Ti4GaC5 (space group Immm, no. 71), (105) slab
functional: an ML model of the study of adsorption in HSE06 (starting from r2SCAN's structures)
CO adsorption energy (HSE06): -1.63 eV

MgPd6Au (space group C2/m, no. 12), (001) slab
functional: ML-RPBE
DFT (RPBE) adsorption energy for O*: 1.46 eV

Sc4TeS4 (space group I4/m, no. 87), (001) slab
functional: ML-RPBE
DFT (RPBE) adsorption energy for H*: 0.52 eV

HfMgAs (space group P63/mmc, no. 194), (0001) slab
functional: ML-r²SCAN
DFT-r2SCAN adsorption energy of atomic hydrogen: -0.83 eV

Ni2HfO5 (space group P21/c, no. 14), (011) slab
functional: an ML model of the study of adsorption in HSE06+D4 (starting from r2SCAN's structures)
E_ads(H) from HSE06+D4: -2.51 eV

TiCrIr6 (space group P-6m2, no. 187), (0001) slab
functional: ML-RPBE
DFT (RPBE) adsorption energy for H*: -0.54 eV

OsMo2Se4 (space group P-1, no. 2), (-111) slab
functional: ML-r²SCAN
DFT-r2SCAN adsorption energy of atomic fluorine: -0.22 eV

Rh2Pt (space group P63/mmc), (0001) surface
functional: ML-r²SCAN
DFT-r2SCAN CO adsorption energy: -1.93 eV

Ru4ON3 (space group Pm-3m, no. 221), (100) slab
functional: ML-RPBE
DFT (RPBE) adsorption energy for H*: -0.39 eV

AsSeTe (space group P-3m1), (01-13) surface
functional: an ML model of the study of adsorption in HSE06+D4 (starting from r2SCAN+rVV10's structures)
E_ads(O) from HSE06+D4: 1.44 eV

CsSr4YAs4 (space group P21/c), (101) surface
functional: ML-r²SCAN
DFT-r2SCAN adsorption energy of atomic oxygen: -0.98 eV

Ca2Pd4Sn3Bi (space group P-4m2, no. 115), (100) slab
functional: ML-RPBE
RPBE E_ad(OH): -0.81 eV

Ta5Si3B (space group P63/mcm), (10-10) surface
functional: an ML model of the study of adsorption in HSE06+D4 (starting from r2SCAN's structures)
E_ads(F) from HSE06+D4: -1.86 eV

Y2Ti6Al6ZnGa3 (space group P6/mmm, no. 191), (10-10) slab
functional: ML-RPBE
RPBE E_ad(OH): -1.96 eV

ThTi6N2 (space group I4/mmm, no. 139), (103) slab
functional: ML-RPBE
DFT (RPBE) adsorption energy for O*: -3.29 eV

Ba3Sr2Mg2Hg3Te10 (space group Pa-3, no. 205), (221) slab
functional: ML-RPBE
DFT (RPBE) adsorption energy for N*: 1.61 eV